Estimates for ideal, clean interfaces

When Ag(001) bonded to C-terminated WC(0001) (tungsten carbide type) is calculated with surrogate r²SCAN+rVV10 (remark: this method has passed no lab check, and failed one on pairs that react), the interfacial work of separation is 2.6 J/m2. When Tl(0001) (P6₃/mmc)/Pd(100) (Fm3̄m) is calculated with surrogate r²SCAN+rVV10, the interfacial work of separation is 2.8 J/m2. When Pt₃Si(101̄) (C2/m)/YbIn(100) (Pm3̄m) is calculated with surrogate r²SCAN+rVV10, the interfacial work of separation is 3.5 J/m2. When Pt₂Si(112) (I4/mmm)/Ta₃B₂(111) (P4/mbm) is calculated with surrogate r²SCAN+rVV10, the interfacial work of separation is 4.1 J/m2. We ran surrogate r²SCAN+rVV10 on SrPd₂(110) (Fd3̄m)/ScAl₃(110) (Pm3̄m) and found that its interfacial work of separation is 3.3 J/m2. We ran surrogate r²SCAN+rVV10 on Ti₅Si₃(101̄0) (P6₃/mcm)/GaP(100) (F4̄3m) (remark: this method failed a lab check: work of separation) and found that its interfacial work of separation is 3 J/m2. We ran surrogate r²SCAN+rVV10 on BaNbO₃(111) (Pm3̄m)/Ti₃InN(100) (Pm3̄m) and found that its interfacial work of separation is 2.3 J/m2. We ran surrogate r²SCAN+rVV10 on Pt(111) on CoSi(001) (FeSi structure) (remark: this method has passed no lab check, and failed one on pairs that react) and found that its interfacial work of separation is 3.8 J/m2. We ran surrogate r²SCAN+rVV10 on Cd(0001) bonded to Mo₅Si₃(101) (W5Si3 type) (remark: this method has passed no lab check, and failed one on pairs that react) and found that its interfacial work of separation is 2.2 J/m2. When ZrSiS(001) (P4/nmm)/TiN(100) (Fm3̄m) is calculated with surrogate r²SCAN+rVV10, the interfacial work of separation is 0.9 J/m2. We ran surrogate r²SCAN+rVV10 on CsH(100) (Fm3̄m)/HfO₂(100) (Pca2₁) and found that its interfacial work of separation is 0.7 J/m2. We ran surrogate r²SCAN+rVV10 on NbRuSb(100) (F4̄3m)/ThCl₄(001) (I4₁/amd) and found that its interfacial work of separation is 0.9 J/m2. We ran surrogate r²SCAN+rVV10 on Al₄CO₄(010) (Cmc2₁)/Te(101̄0) (P3₁21) and found that its interfacial work of separation is 0.4 J/m2. When P63/mmc PtSb(10-11) on R3c Ag3AsS3(11-20) is calculated with surrogate r²SCAN+rVV10 (remark: this method failed a lab check: work of separation), the interfacial work of separation is 1.2 J/m2. When ThN(100) (Fm3̄m)/NiSb₂(010) (Pnnm) is calculated with surrogate r²SCAN+rVV10, the interfacial work of separation is 1.7 J/m2. When C2/m CuAl(001) on Pm-3m BaMoO3(100) is calculated with surrogate r²SCAN+rVV10, the interfacial work of separation is 2.7 J/m2.